Predictions of a model fitted to DFT for materials that may not exist

Si/Si₀.₀₆₂₅Ge₀.₉₃₇₅ heterojunction, (110) orientation, at the in-plane lattice constant of GaAs by ML-HSE06+SOC (remark: this method failed a lab check) → ΔE_v (Si relative to Si₀.₀₆₂₅Ge₀.₉₃₇₅) -0.56 eV
GaAs0.1875Sb0.8125/In0.5625Ga0.4375As0.5625Sb0.4375 on AlSb(001) by ML-HSE06+SOC (remark: this method failed a lab check) → ΔE_v (GaAs₀.₁₈₇₅Sb₀.₈₁₂₅ relative to In₀.₅₆₂₅Ga₀.₄₃₇₅As₀.₅₆₂₅Sb₀.₄₃₇₅) 0.22 eV
In₀.₁₂₅Al₀.₈₇₅P/Al₀.₇₅Ga₀.₂₅As₀.₈₇₅P₀.₁₂₅ heterojunction, (001) orientation, at the in-plane lattice constant of GaAs by ML-HSE06+SOC (remark: this method failed a lab check) → ΔE_v (In₀.₁₂₅Al₀.₈₇₅P relative to Al₀.₇₅Ga₀.₂₅As₀.₈₇₅P₀.₁₂₅) -0.40 eV
Al₀.₁₈₇₅Ga₀.₈₁₂₅Sb/In₀.₃₁₂₅Al₀.₆₈₇₅As heterojunction, (001) orientation, at the in-plane lattice constant of InAs by ML-HSE06+SOC (remark: this method failed a lab check) → ΔE_v (Al₀.₁₈₇₅Ga₀.₈₁₂₅Sb relative to In₀.₃₁₂₅Al₀.₆₈₇₅As) 0.68 eV
Al₀.₁₈₇₅Ga₀.₈₁₂₅N/In₀.₂₅Ga₀.₇₅N heterojunction, (101̄0) orientation, at the in-plane lattice constant of Al₀.₀₆₂₅Ga₀.₉₃₇₅N by ML-HSE06+SOC (remark: this method failed a lab check) → ΔE_v (Al₀.₁₈₇₅Ga₀.₈₁₂₅N relative to In₀.₂₅Ga₀.₇₅N) -0.38 eV
In0.375Ga0.625As/In0.125Ga0.875As0.125Sb0.875 on InP(001) by ML-HSE06+SOC (remark: this method failed a lab check) → ΔE_v (In₀.₃₇₅Ga₀.₆₂₅As relative to In₀.₁₂₅Ga₀.₈₇₅As₀.₁₂₅Sb₀.₈₇₅) -0.74 eV
GaSb/In₀.₄₃₇₅Al₀.₂₅Ga₀.₃₁₂₅As₀.₄₃₇₅Sb₀.₅₆₂₅ heterojunction, (001) orientation, at the in-plane lattice constant of InP by ML-HSE06+SOC (remark: this method failed a lab check) → ΔE_v (GaSb relative to In₀.₄₃₇₅Al₀.₂₅Ga₀.₃₁₂₅As₀.₄₃₇₅Sb₀.₅₆₂₅) 0.37 eV
Hg₀.₅Zn₀.₅S/In₀.₃₇₅Al₀.₂₅Ga₀.₃₇₅As₀.₅₆₂₅P₀.₄₃₇₅ heterojunction, (001) orientation, at the in-plane lattice constant of GaAs by ML-HSE06+SOC (remark: this method failed a lab check) → ΔE_v (Hg₀.₅Zn₀.₅S relative to In₀.₃₇₅Al₀.₂₅Ga₀.₃₇₅As₀.₅₆₂₅P₀.₄₃₇₅) -0.75 eV